The (10$\bar{2}$) surface of BiSbCl$_8$ (No. 2) was studied in ML-DFT-r2SCAN, where its valence band maximum below the vacuum level equals 8.13 eV.

GaHf$_3$ (No. 229) was studied in ML-r²SCAN+rVV10, where its shear modulus equals 60 GPa.

Hf$_7$C$_6$Se (No. 12) was studied in ML-DFT-r2SCAN, where its bulk modulus B$_0$ equals 218 GPa.

Within ML-r²SCAN with HSE06 band edges, the point defect Cl$_{\mathrm{O}}$ in Sr$_4$Nb$_2$O$_9$ (No. 176) (remark: further charges may be stable) is found to have an E(+1/0) - E$_{VBM}$ of 3.94 eV.

Within ML-DFT-r2SCAN, Sc$_2$TiN$_3$ (No. 139) is found to have a bulk modulus B$_0$ of 238 GPa.

melt-quenched amorphous Te$_{71}$In$_{18}$Ge$_8$Sb$_3$ was studied in ML-r²SCAN+rVV10 (remark: a learned potential made the glass), where its formation energy per atom (E$_{form}$) equals -0.10 eV/atom.

the LiI(100)/SrN$_2$O$_6$(100) interface was studied in ML-r²SCAN+rVV10 with HSE06 band edges, where its valence-band edge of LiI above that of SrN$_2$O$_6$ equals 3.59 eV.

Within ML-r²SCAN+rVV10, quasi-harmonic to first order, MgCe$_3$B$_4$ (No. 221) is found to have a r²SCAN orientation-averaged coefficient of linear thermal expansion at room temperature of 9.5 ×10⁻⁶ K⁻¹.